# Surrogate-model predictions for materials that may not exist

ML-HSE06+SOC run on In0.3125Al0.6875P/GaAs0.75P0.125Sb0.125 heterostructure on Si0.5Ge0.5(001) (remark: this method failed a lab check) finished: valence band discontinuity ΔEv (positive if higher in In0.3125Al0.6875P) = -1.06 eV
ML-HSE06+SOC run on Al0.8125Ga0.1875Sb/In0.375Ga0.625Sb heterostructure on GaSb(110) (remark: this method failed a lab check) finished: valence band discontinuity ΔEv (positive if higher in Al0.8125Ga0.1875Sb) = -0.49 eV
ML-HSE06+SOC run on In0.6875Al0.3125As/In0.25Ga0.75P heterostructure on GaAs(001) (remark: this method failed a lab check) finished: valence band discontinuity ΔEv (positive if higher in In0.6875Al0.3125As) = 0.47 eV
ML-HSE06+SOC run on Al0.4375Ga0.5625As0.625Sb0.375/In0.875Al0.125P heterostructure on InP(001) (remark: this method failed a lab check) finished: valence band discontinuity ΔEv (positive if higher in Al0.4375Ga0.5625As0.625Sb0.375) = 0.64 eV
ML-HSE06+SOC run on gallium antimonide/Hg0.5Cd0.375Mg0.125S0.5625Te0.4375 heterostructure on In0.3125Ga0.6875As(001) (remark: this method failed a lab check) finished: valence band discontinuity ΔEv (positive if higher in GaSb) = 0.98 eV
ML-HSE06+SOC run on InAs0.9375P0.0625/ZnS0.5Te0.5 on InP(001) (remark: this method failed a lab check) finished: valence band discontinuity ΔEv (positive if higher in InAs0.9375P0.0625) = 0.50 eV
ML-HSE06+SOC run on AlP0.75Sb0.25/InAs0.4375P0.5625 heterostructure on In0.375Al0.625As(001) (remark: this method failed a lab check) finished: valence band discontinuity ΔEv (positive if higher in AlP0.75Sb0.25) = -0.09 eV
ML-HSE06+SOC run on MgS0.875Se0.125/ZnS0.375Se0.625 heterostructure on AlP(110) (remark: this method failed a lab check) finished: valence band discontinuity ΔEv (positive if higher in MgS0.875Se0.125) = -1.17 eV
ML-HSE06+SOC run on Al0.4375Ga0.5625As/GaAs0.5625P0.4375 on GaP(110) (remark: this method failed a lab check) finished: valence band discontinuity ΔEv (positive if higher in Al0.4375Ga0.5625As) = 0.05 eV
ML-HSE06+SOC run on In0.125Ga0.875As/Al0.25Ga0.75As heterostructure on GaAs0.875P0.125(110) (remark: this method failed a lab check) finished: valence band discontinuity ΔEv (positive if higher in In0.125Ga0.875As) = 0.23 eV
ML-HSE06+SOC run on GaAs0.625P0.1875Sb0.1875/In0.125Al0.3125Ga0.5625P0.875Sb0.125 heterostructure on ZnSe(001) (remark: this method failed a lab check) finished: valence band discontinuity ΔEv (positive if higher in GaAs0.625P0.1875Sb0.1875) = 0.51 eV
ML-HSE06+SOC run on In0.25Ga0.75As0.75Sb0.25/gallium antimonide heterostructure on GaSb(001) (remark: this method failed a lab check) finished: valence band discontinuity ΔEv (positive if higher in In0.25Ga0.75As0.75Sb0.25) = -0.17 eV
ML-HSE06+SOC run on In0.0625Ga0.9375P0.6875Sb0.3125/Al0.6875Ga0.3125As heterostructure on GaAs(001) (remark: this method failed a lab check) finished: valence band discontinuity ΔEv (positive if higher in In0.0625Ga0.9375P0.6875Sb0.3125) = 0.60 eV
ML-HSE06+SOC run on In0.3125Al0.6875As0.0625P0.9375/In0.6875Al0.1875Ga0.125P on InP(001) (remark: this method failed a lab check) finished: valence band discontinuity ΔEv (positive if higher in In0.3125Al0.6875As0.0625P0.9375) = -0.06 eV
ML-HSE06+SOC run on In0.5Ga0.5As/In0.9375Al0.0625As0.9375Sb0.0625 on GaSb(001) (remark: this method failed a lab check) finished: valence band discontinuity ΔEv (positive if higher in In0.5Ga0.5As) = 0.12 eV
ML-HSE06+SOC run on In0.125Al0.875As0.375Sb0.625/In0.0625Ga0.9375Sb on AlSb(110) (remark: this method failed a lab check) finished: valence band discontinuity ΔEv (positive if higher in In0.125Al0.875As0.375Sb0.625) = -0.52 eV
ML-HSE06+SOC run on In0.3125Al0.6875As0.9375P0.0625/In0.0625Al0.9375As heterostructure on GaAs(110) (remark: this method failed a lab check) finished: valence band discontinuity ΔEv (positive if higher in In0.3125Al0.6875As0.9375P0.0625) = 0.24 eV
ML-HSE06+SOC run on In0.25Ga0.75As/AlAs0.6875P0.3125 heterostructure on GaAs(110) (remark: this method failed a lab check) finished: valence band discontinuity ΔEv (positive if higher in In0.25Ga0.75As) = 0.81 eV
ML-HSE06+SOC run on gallium nitride/In0.3125Al0.6875N heterostructure on AlN(0001) (remark: this method failed a lab check) finished: valence band discontinuity ΔEv (positive if higher in GaN) = -0.04 eV
ML-HSE06+SOC run on Al0.5Ga0.5As/GaAs0.8125P0.1875 on Al0.5Ga0.5As(001) (remark: this method failed a lab check) finished: valence band discontinuity ΔEv (positive if higher in Al0.5Ga0.5As) = -0.25 eV
ML-HSE06+SOC run on zinc oxide/In0.1875Al0.8125N heterostructure on Al0.75Ga0.25N(10−10) (remark: this method failed a lab check) finished: valence band discontinuity ΔEv (positive if higher in ZnO) = 0.45 eV
ML-HSE06+SOC run on gallium antimonide/In0.625Al0.375P0.6875Sb0.3125 heterostructure on InP(001) (remark: this method failed a lab check) finished: valence band discontinuity ΔEv (positive if higher in GaSb) = 0.82 eV
ML-HSE06+SOC run on Zn0.25Cd0.75Se/Zn0.125Mg0.875Se heterostructure on Zn0.125Cd0.875Se(001) (remark: this method failed a lab check) finished: valence band discontinuity ΔEv (positive if higher in Zn0.25Cd0.75Se) = 0.64 eV
ML-HSE06+SOC run on indium arsenide/Hg0.3125Cd0.6875Se heterostructure on InP(001) (remark: this method failed a lab check) finished: valence band discontinuity ΔEv (positive if higher in InAs) = 0.56 eV
ML-HSE06+SOC run on Al0.0625Ga0.9375As/ZnS0.6875Te0.3125 heterostructure on GaAs(110) (remark: this method failed a lab check) finished: valence band discontinuity ΔEv (positive if higher in Al0.0625Ga0.9375As) = 0.58 eV
ML-HSE06+SOC run on Al0.3125Ga0.6875As/GaAs0.5Sb0.5 on InP(001) (remark: this method failed a lab check) finished: valence band discontinuity ΔEv (positive if higher in Al0.3125Ga0.6875As) = -0.39 eV
ML-HSE06+SOC run on Zn0.9375Mg0.0625Se/germanium heterostructure on Si0.6875Ge0.3125(001) (remark: this method failed a lab check) finished: valence band discontinuity ΔEv (positive if higher in Zn0.9375Mg0.0625Se) = -1.55 eV
ML-HSE06+SOC run on In0.5625Al0.125Ga0.3125P/gallium arsenide heterostructure on GaAs(001) (remark: this method failed a lab check) finished: valence band discontinuity ΔEv (positive if higher in In0.5625Al0.125Ga0.3125P) = -0.51 eV
ML-HSE06+SOC run on Zn0.3125Cd0.6875Se/In0.5625Ga0.4375P on InP(001) (remark: this method failed a lab check) finished: valence band discontinuity ΔEv (positive if higher in Zn0.3125Cd0.6875Se) = -0.46 eV
ML-HSE06+SOC run on In0.3125Al0.375Ga0.3125As0.25Sb0.75/In0.25Ga0.75Sb on GaSb(001) (remark: this method failed a lab check) finished: valence band discontinuity ΔEv (positive if higher in In0.3125Al0.375Ga0.3125As0.25Sb0.75) = -0.34 eV
ML-HSE06+SOC run on Al0.9375Ga0.0625P0.75Sb0.25/cadmium telluride heterostructure on AlP(001) (remark: this method failed a lab check) finished: valence band discontinuity ΔEv (positive if higher in Al0.9375Ga0.0625P0.75Sb0.25) = -0.71 eV
ML-HSE06+SOC run on Si0.53125Ge0.46875/Si0.34375Ge0.65625 on Si(001) (remark: this method failed a lab check) finished: valence band discontinuity ΔEv (positive if higher in Si0.53125Ge0.46875) = -0.20 eV